Compound  Symmetry  Theory  Magnetization M [μB per atom]
Sr4Pt3P  Pmm2  ML-r²SCAN  0.000
Sb2SiS7  P-1  ML-r²SCAN+rVV10  0.000
barium lead oxide Ba$_{3}$Pb$_{2}$O$_{3}$  Pmm2  ML-r²SCAN  0.000
Fe$_{6}$Sn$_{2}$GeB$_{3}$  Pm$\bar{3}$m  ML-r²SCAN  0.001
Hf$_{15}$Fe$_{3}$B$_{6}$C$_{10}$  Pmc2$_{1}$  ML-r²SCAN  0.001
La3W2N6  I4/mmm  ML-r²SCAN  0.000
K$_{2}$Na$_{6}$Bi$_{2}$O$_{4}$Te$_{3}$  P$\bar{1}$  ML-r²SCAN+rVV10  0.000
Ca2AgSn  P21/m  ML-r²SCAN  0.001